A fitted model's guesses for possibly hypothetical materials (not first-principles results):

ML-r²SCAN run on La3Zn2Pd4 (C2/m) finished: predicted band gap = 0.00 eV
ML-r2SCAN+rVV10 run on tetragonal Ni2B(101) on a hexagonal SrAs(10-10) substrate (remark: this method failed a lab check) finished: separation work = 2.34 J/m2
ML-r²SCAN run on Cu2Mn6Zn (R-3) finished: bare plasma frequency ω_pl = 2.72 eV
ML-r²SCAN run on Ni2Ga3 (P-3m1), Ga and Ni on each other's sites, charge: 0 finished: close anti-site pair energy = 2.02 eV
ML-r2SCAN+U+rVV10 run on Co6Ta2O9(TeO3)2 (R32) finished: predicted band gap = 2.63 eV
ML-r²SCAN run on Ti6NbV4Te16 (P4mm) finished: plasma energy ħω_p (r2SCAN) = 1.06 eV
ML-r2SCAN+rVV10 run on Tl3Rh9In3Hf8 (P-6m2) finished: bulk elastic modulus = 123 GPa
ML-r2SCAN+rVV10 run on melt-quenched amorphous La10Se90 (at.%) (remark: a learned potential made the glass) finished: material density = 4.57 g/cm³